Estimates, from a fitted model

Columns: ML-estimated lattice constant a [Å]; ML-estimated volume per atom [Å³]; ML-estimated CTE [10⁻⁶/K]
NaAg(CAs)2 (P-31c) is 5.945 22.9 23.2
Os0.7Pt0.3 (P6_3/mmc) is 2.796 14.25 5.5
Yb3Co5O12 (Ia-3d) is 11.45 10.70 7.6
HfCuF6 (Fm-3m) is 7.47 15.49 6.8
ScFeCo2O4 (P-3m1) is 3.753 11.03 9.6
PrMg2Ni9 (P6_3/mmc) is 5.093 13.61 12.8
ClV (Im-3m) is 3.777 18.20 21.0
Ho2Pt2Mg (P4_2/mnm) is 7.76 21.2 12.1
Zr27In25Ge6 (Pm-3m) is 8.20 21.4 10.9
Gd2SiCl2 (P-3m1) is 4.055 26.9 18.2
NdGe2Au2 (I4/mmm) is 4.345 19.79 15.7
CuGe2 (Fd-3m) is 7.00 17.03 15.5
GdHg2 (P6/mmm) is 4.961 23.7 19.4
Ba8Sb4H2S (I4/mmm) is 5.341 35.5 17.8
Ba6K2Nb2P2O17 (P-3m1) is 6.308 16.27 15.8
Ge4HoHf2 (I4/mmm) is 5.663 19.14 11.1
V3Ir0.53Co0.47 (Pm-3n) is 4.879 13.32 7.7
Si0.92Ge0.08O2 (P3121) is 5.491 12.46 11.8
Ni0.9Pt0.1CoP (P-62m) is 6.96 11.19 12.6
HoGe2Os2 (I4/mmm) is 4.099 17.43 9.1
La2Al2Rh5 (P6_3/mmc) is 5.563 17.97 10.6
CsBaH3Pd (P6_3/mmc) is 5.370 21.7 20.9
BaMnSi (P4/nmm) is 4.417 26.0 14.5
InFe3N (Pm-3m) is 3.878 11.73 11.0
Ge0.58Sn0.42Sb4Te7 (P-3m1) is 4.267 31.5 18.6
Sr3ZrRu2O9 (P6_3/mmc) is 5.003 12.79 9.0
FHoHg2 (F-43m) is 5.494 19.74 21.1
ZnIn8Ni3O16 (Fd-3m) is 9.06 12.03 8.8
BaGa2SnPd (I4mm) is 4.622 23.3 16.2
RhTeF9 (R3) is 7.61 13.62 24.8
Na9N1.3S2.7 (Pm-3m) is 6.032 20.2 30.4
ordered Eu4Si15Sn8 (Pm-3n) is 6.71 22.8 10.4